Approximate values from a learned model

When Mg3TiIn2 (space group Immm) is calculated with ML-r2SCAN, the bulk modulus B is 55 GPa. When rhodium(111)/chrome carbide (001) is calculated with ML-r2SCAN+rVV10, the Φ(Rh) − Φ(Cr3C2) is 0.42 eV. We ran ML-r2SCAN+rVV10 shifted to the HSE06 gap on C12H16N6Zn (space group Fddd) and found that its long-wavelength index of refraction is 1.72. We ran ML-r2SCAN on MgAlGaS4 (space group P3m1) and found that its maximum longitudinal piezoelectric strain coefficient is 5.1 pC/N. When BaSnNb2O8 (space group C2/m) is calculated with ML-r2SCAN, the r²SCAN energy gap without spin-orbit interaction is 4.79 eV. We ran ML-r2SCAN on Hf2O (space group P-3m1) and found that its product of resistivity and electron mean free path along the most favourable axis is 17.0 ×10⁻¹⁶ Ω m². When Sc6GeO3S2 (space group C2/m) is calculated with ML-r2SCAN, the resistivity–mean free path product along the worst axis is 35.5 ×10⁻¹⁶ Ω m². We ran ML-r2SCAN on Mg14ZnGe (space group P-6m2) and found that its bandgap calculated with spin–orbit coupling (SOC) is 0.00 eV.